Estimates, from a fitted model

Columns: ML-estimated elastic constant C44 [GPa]; ML-estimated thermal conductivity [W/(m K)]
Fe$_{0.799}$In$_{0.141}$O, 52, 3.8
AgY$_{0.15}$In$_{0.85}$Se$_{2}$, 15.2, 0.48
LaCu, 17.0, 20
Fe2Si3, 139, 11
cesium hexabromoselenate (Cs$_{2}$SeBr$_{6}$), 8.7, 0.50
CaCl1.9I0.1, 8.8, 2.0
cesium zinc trifluoride (CsZnF$_{3}$), 22.3, 2.0
Nd$_{3}$Sb$_{5}$S$_{12}$, 25.6, 0.9
Ag$_{0.99}$Au$_{0.01}$, 47.3, 420
yttrium zirconate (Y$_{2}$Zr$_{2}$O$_{7}$), 94, 2.2